Calculated results with some random noise added

Hf0.5Zr0.5O2 in hafnia's polar orthorhombic form, with Hf and Zr in alternate (001) planes, one Mg atom in place of a host Hf atom adjacent to Y on the Zr sublattice by approximate HSE06 (remark: the host may rearrange around Mg_Hf–Y_Zr(+1); the host may rearrange around Mg_Hf(+1); a lower state of Mg_Hf(+1) may be missing) => binding energy associated with Mg_Hf(+1) + Y_Zr(0) → Mg_Hf–Y_Zr(+1) 0.69 eV
diamond cubic Si in Fd-3m, nearest-neighbor pair of N in place of one Si atom and Ga at a Si site by approximate HSE06 => binding energy of the pair in charge state 0 1.58 eV
monoclinic HfO2, Y_Hf-F_i complex by approximate HSE06 (remark: Y_Hf–F_i(0) can rearrange into a lower defect; the host may rearrange around Y_Hf–F_i(0); Y_Hf–F_i can rearrange into a lower defect; F_i(+1) can rearrange into a lower defect; F_i can rearrange into a lower defect) => energy gain upon Y_Hf(-1) + F_i(+1) → Y_Hf–F_i(0) 0.88 eV
wurtzite GaN, As on N's site next to interstitial N by approximate HSE06 (remark: As_N–N_i(+3) has rearranged away from the named sites) => energy released by the reaction As_N(+1) + N_i(+2) → As_N–N_i(+3) 1.73 eV